Estimates for ideal, clean interfaces

## ZrB₂(0001) [P6/mmm]/Sr₂PdO₃(001) [Immm] stack
ML-estimated r2SCAN+rVV10 results
remark: this method failed a lab check: work of separation
work of interfacial separation: 2.88 J/m2

## Pm-3m ScPd3(111) on P63/mmc AlTi4N3(0001)
ML-estimated r2SCAN+rVV10 results
work of interfacial separation: 4.42 J/m2

## C2/m TiO(001) on P-3m1 BaMg2Sb2(0001)
ML-estimated r2SCAN+rVV10 results
remark: this method failed a lab check: work of separation
work of interfacial separation: 1.2 J/m2

## Pt(111) [Fm3̄m]/Al₂O₃(100) [C2/m] stack
ML-estimated r2SCAN+rVV10 results
remark: this method failed a lab check: work of separation
work of interfacial separation: 0.73 J/m2

## Ti(0001) [P6₃/mmc]/YRh₂(111) [Fd3̄m] stack
ML-estimated r2SCAN+rVV10 results
work of interfacial separation: 3.79 J/m2

## I4/m Nb4N5(100) on P42/ncm AuBr(001)
ML-estimated r2SCAN+rVV10 results
remark: this method failed a lab check: work of separation
work of interfacial separation: 1.22 J/m2

## Fm-3m ZrN(100) on Fd-3m LaRu2(111)
ML-estimated r2SCAN+rVV10 results
work of interfacial separation: 2.22 J/m2

## AlGaN₂(010) [Pmc2₁] [wurtzite (10-10)]/Y₆WO₁₂(011̄2) [R3̄] stack
ML-estimated r2SCAN+rVV10 results
work of interfacial separation: 1.62 J/m2

## TiSe(101̄0) [P6₃/mmc]/GaO₂H(100) [Pnma] stack
ML-estimated r2SCAN+rVV10 results
remark: this method failed a lab check: work of separation
work of interfacial separation: 0.24 J/m2

## NbPd₃(112) [I4/mmm]/ThNi₂(0001) [P6/mmm] stack
ML-estimated r2SCAN+rVV10 results
work of interfacial separation: 3.93 J/m2

## Mo₃Si(110) [Pm3̄n]/ZnSb(010) [Pbca] stack
ML-estimated r2SCAN+rVV10 results
remark: this method failed a lab check: work of separation
work of interfacial separation: 3.2 J/m2

## Ti₅Si₃(101̄0) [P6₃/mcm]/IrF₃(101̄4) [R3̄c] stack
ML-estimated r2SCAN+rVV10 results
remark: this method failed a lab check: work of separation
work of interfacial separation: 5.31 J/m2

## I4/mcm Hf2Si(001) on Pm-3m PrCd(111)
ML-estimated r2SCAN+rVV10 results
work of interfacial separation: 2.58 J/m2

## Nb₄N₅(001) [I4/m]/Ca₃PN(100) [Pm3̄m] stack
ML-estimated r2SCAN+rVV10 results
remark: this method failed a lab check: work of separation
work of interfacial separation: 1.96 J/m2

## Cr(110) [Im3̄m]/MgGeO₃(110) [C2/c] stack
ML-estimated r2SCAN+rVV10 results
remark: this method failed a lab check: work of separation
work of interfacial separation: 1.8 J/m2

## PdTe(101̄0) [P6₃/mmc]/WC(101̄0) [P6̄m2] stack
ML-estimated r2SCAN+rVV10 results
work of interfacial separation: 1.79 J/m2